# Estimates from a network trained on simulations for materials that may not exist (not first-principles results)

[ML-r²SCAN+rVV10 with HSE06 band edges] Au(001)/BeO(10−10) (wurtzite type): Schottky barrier to the conduction band = 5.8 eV
[ML-r²SCAN with HSE06 band edges] Sr3Ti2O7 (space group #42), Nb at the Ti position (NbTi), in the growth that favours it most (remark: further charges may be stable): midgap formation energy = -1.0 eV